Formula  Functional  Interface energy [J/m^2]
BeCu contact on c-BN(001)  ML-r2SCAN meta-GGA  3.00